Surrogate-model predictions

With ML-HSE06, we obtain for I at a site normally held by O immediately neighbouring the In_Ge substitutional defect in argutite (GeO2) a binding energy when E_F lies at the conduction band's bottom of 0.59 eV.
Calculations on a C interstitial beside Lu on the Al site in wurtzite AlN with ML-estimated HSE06 (remark: shallow levels aren't counted) yield a transition level below conduction band (+2/+1) of 3.97 eV.
With estimated HSE06, we obtain for Mg occupying one B site adjacent to Cl at an interstitial site in c-BN (remark: shallow levels aren't counted) a ε(-1/-2) referenced to the valence band edge of 4.77 eV.
With ML-estimated HSE06, we obtain for interstitial Fe next to interstitial O in monoclinic HfO2 (space group P21/c) a binding energy at E_F = mid-gap of 1.17 eV.